Surrogate-model predictions

{"compound": "InGaZnO4", "space_group": "P2/m", "system": "Na_i interstitial beside a Zn atom occupying an In site, an ordered alloy", "method": "ML-predicted HSE06", "binding energy of the complex formed via Zn_In(-1) + Na_i(+1) → Zn_In–Na_i(0) [eV]": 0.65}
{"compound": "monoclinic HfO2", "system": "Ti at a site normally held by Hf adjacent to an interstitial Be atom", "method": "ML-estimated HSE06", "fixed-charge binding energy for Ti_Hf(-1) + Be_i(0) → Ti_Hf–Be_i(-1) [eV]": 0.44}
{"compound": "bixbyite In2O3", "space_group": "Ia-3", "system": "nearest-neighbour pair of W at a site normally held by In and a single S atom replacing O", "method": "surrogate HSE06", "equilibrium binding energy at the host's own trapped hole's level [eV]": -4.16}
{"compound": "4H-SiC", "system": "Pt-on-Si substitution with substitutional P on the C site as its nearest neighbour", "method": "estimated HSE06", "binding energy with pair and constituents neutral [eV]": 2.77}
{"compound": "HfZrO4", "space_group": "Pc", "system": "Ta at a site normally held by Hf paired with one Li atom in an interstitial position at nearest-neighbour distance, an ordered alloy", "method": "estimated HSE06", "Fermi-level-dependent binding energy at the host's own trapped hole's level [eV]": -0.02}
{"compound": "monoclinic ZrO2", "system": "Sr occupying one Zr site in the first coordination shell of the K-on-Zr substitution", "method": "surrogate HSE06", "binding energy of the complex formed via K_Zr(+1) + Sr_Zr(0) → K_Zr–Sr_Zr(+1) [eV]": 1.56}
{"compound": "zinc-blende SiGe", "system": "Cu in place of one Si atom next to an extra, interstitial H atom, an ordered alloy", "method": "estimated HSE06", "binding energy with the Fermi level at the conduction band's bottom [eV]": 0.39}
{"compound": "β-Ga2O3", "system": "O interstitial beside a Li interstitial", "method": "ML-estimated HSE06", "binding energy (attraction positive) for Li_i(+1) + O_i(-2) → Li_i–O_i(-1) [eV]": 1.68}
{"compound": "bulk hexagonal BN", "system": "Mg_B-Cu_i complex", "method": "ML-estimated HSE06", "binding energy of the +1 complex [eV]": 2.33}
{"compound": "α-Al2O3", "system": "B on the Al site paired with an Al vacancy", "method": "surrogate HSE06", "fixed-charge binding energy (q = -1) [eV]": 1.16}
{"compound": "wurtzite GaN", "system": "Cl on N's site next to a vacancy of N", "method": "ML-estimated HSE06", "reaction energy gain for Cl_N(+2) + v_N(0) → Cl_N–v_N(+2) [eV]": 0.54}
{"compound": "α-quartz SiO2", "system": "B_Si-P_O pair", "method": "ML-HSE06", "binding energy (attraction positive) for B_Si(-1) + P_O(-1) → B_Si–P_O(-2) [eV]": -0.76}
{"compound": "wurtzite ZnO", "system": "complex of a Cu_Zn substitution and a Fe_i interstitial", "method": "estimated HSE06", "binding energy (attraction positive) for Cu_Zn(0) + Fe_i(0) → Cu_Zn–Fe_i(0) [eV]": 1.11}